Learned estimates of DFT results for known or invented materials (not first-principles results)

Task: estimate the ML-r2SCAN+rVV10 result for glassy Al₂O₃–CaO–SiO₂ (34.2 mol% Al₂O₃, 51 mol% CaO, 14.8 mol% SiO₂) (remark: a learned potential made the glass).
Answer: per-atom formation energy -3.3 eV atom⁻¹

Task: estimate the ML-r2SCAN+rVV10 result for amorphous C52B48 at 2.901 g/cm³ (remark: a learned potential made the glass).
Answer: per-atom formation energy 0.4 eV atom⁻¹

Q: What does ML-r2SCAN+rVV10 give for glassy Ag₄₅Se₃₂Te₂₃ (remark: a learned potential made the glass)?
A: The per-atom formation energy is 0.0 eV atom⁻¹.

Q: What does ML-r2SCAN+rVV10 give for amorphous Sb27Ge9Te64 (remark: a learned potential made the glass)?
A: The per-atom formation energy is 0.0 eV atom⁻¹.

Q: What does ML-r2SCAN+rVV10 give for glassy La₂O₃-Y₂O₃ (molar ratio 75:25) (remark: a learned potential made the glass)?
A: The per-atom formation energy is -3.7 eV atom⁻¹.

Task: estimate the ML-r²SCAN result for glassy W₆₁Te₃₉ (remark: a learned potential made the glass).
Answer: per-atom formation energy 0.3 eV atom⁻¹

Q: What does ML-r2SCAN+rVV10 give for glassy N₂₇Si₇₃ (2.320 g/cm3) (remark: a learned potential made the glass)?
A: The per-atom formation energy is -0.3 eV atom⁻¹.

Task: estimate the ML-r2SCAN+rVV10 result for glassy SiO₂–Al₂O₃–HfO₂ (68.6 mol% SiO₂, 14.3 mol% Al₂O₃, 17.1 mol% HfO₂) (remark: a learned potential made the glass).
Answer: per-atom formation energy -3.1 eV atom⁻¹